Surrogate-model predictions

At the ML-r²SCAN+rVV10 level, Fe(110) on BaO-ended BaZrO3(001) (cubic perovskite structure) (remark: this method failed a lab check: a work of adhesion's change between two substrates) shows an interface separation energy of 1.16 J/m2. According to ML-r²SCAN+rVV10, the interface between Na(110) and NaTaO3(120) (remark: this method failed a lab check: a work of adhesion's change between two substrates) has an interface separation energy of 0.71 J/m2.